Approximate values: calculated results with some random noise added.

For reference, the approximate hybrid DFT (HSE06) complex binding energy for Al_La⁰ + Hf_La⁺¹ ⇌ (Al_La–Hf_La)⁺¹ (> 0 is attractive) for a substitutional Al impurity at the La site complexed with a substitutional Hf impurity at the La site (AlLa–HfLa) in hexagonal La₂O₃ is 0.00 eV.
Going by approximate hybrid DFT (HSE06), the complex binding energy for Nb_Sn⁺¹ + Sb_Sn⁺¹ + e⁻ ⇌ (Nb_Sn–Sb_Sn)⁺¹ (> 0 is attractive) for Nb on Sn's site next to Sb on Sn's site in rutile SnO2 (P42/mnm) should be about 0.3 eV.
Property: complex binding energy for La_Hf⁰ + Hᵢ⁺¹ ⇌ (La_Hf–Hᵢ)⁺¹ (> 0 is attractive); system: a substitutional La impurity at the Hf site complexed with a H interstitial defect (La_Hf–Hᵢ) in o-HfO₂ (Pca2₁, orthorhombic); approximate PBE0 value: 0.5 eV.
What does approximate hybrid DFT (HSE06) give for the complex binding energy for Fermi level at the host's own trapped hole's level (> 0 is attractive) of a substitutional La impurity at the Ca site complexed with a F interstitial (La_Ca–Fᵢ) in CaF₂ (Fm-3m, cubic) (remark: the host may rearrange around F_i(+1))? -0.2 eV.
Using approximate PBE0, we find that the complex binding energy for Ta_Hf⁺¹ + Nᵢ⁻³ ⇌ (Ta_Hf–Nᵢ)⁻² (> 0 is attractive) for a substitutional Ta impurity at the Hf site complexed with a N interstitial defect (Ta_Hf–Nᵢ) in m-HfO₂ (remark: Ta_Hf–N_i(-2) can rearrange into a lower defect; Ta_Hf–N_i can rearrange into a lower defect; N_i(-3) can rearrange into a lower defect; the host may rearrange around N_i(-3); N_i can rearrange into a lower defect) is 1.21 eV.
The approximate hybrid DFT (HSE06) prediction for the complex binding energy for Fermi level at the conduction band minimum (> 0 is attractive) of a substitutional Ti impurity at the Hf site complexed with the O vacancy (TiHf–VO) in ferroelectric orthorhombic HfO₂ is about -0.02 eV.
The approximate hybrid DFT (HSE06) complex binding energy for B_C⁻¹ + Fᵢ⁻¹ ⇌ (B_C–Fᵢ)⁻² (> 0 is attractive) for a substitutional B impurity at the C site complexed with a F interstitial defect (B_C–Fᵢ) in 4H-SiC is about -1.01 eV.
In approximate hybrid DFT (HSE06), the complex binding energy for Fermi level at the valence band maximum (> 0 is attractive) associated with a substitutional Nb impurity at the W site complexed with the Se vacancy (NbW–VSe) in 2H-WSe₂ (P6₃/mmc, hexagonal) is 0.10 eV.
The table lists the approximate hybrid DFT (HSE06) complex binding energy for Fermi level in the middle of the gap (> 0 is attractive) for a substitutional Al impurity at the La site complexed with a substitutional Sr impurity at the La site (AlLa–SrLa) in hexagonal La₂O₃ (P-3m1, trigonal) as 0.80 eV.
Approximate hybrid DFT (HSE06) predicts the complex binding energy for Ga_Si⁻¹ + Ga_Si⁻¹ ⇌ (Ga_Si–Ga_Si)⁻² (> 0 is attractive) for Ga at a substitutional site complexed with Ga at a substitutional site (GaSi–GaSi) in diamond cubic Si (Fd-3m, cubic) to be -0.49 eV.
The approximate PBE0 functional places the complex binding energy for Ca_Al⁻¹ + Hf_Al⁰ ⇌ (Ca_Al–Hf_Al)⁻¹ (> 0 is attractive) for Ca on Al's site next to Hf on Al's site in α-Al2O3 (R-3c) at 0.1 eV.
The approximate hybrid DFT (HSE06) prediction for the complex binding energy for Oᵢ⁰ + Oᵢ⁰ ⇌ (Oᵢ–Oᵢ)⁰ (> 0 is attractive) of an O interstitial complexed with an O interstitial (Oᵢ–Oᵢ) in HfZrO₄ (Pc, monoclinic, ordered alloy phase) is about -0.2 eV.
The complex binding energy for Zn_Al⁻¹ + V_Al⁻² ⇌ (Zn_Al–V_Al)⁻³ (> 0 is attractive) that approximate PBE0 assigns to a substitutional Zn impurity at the Al site complexed with the Al vacancy (ZnAl–VAl) in sapphire (Al₂O₃) (remark: Zn_Al–v_Al can rearrange into a lower defect; v_Al can rearrange into a lower defect) is -0.39 eV.
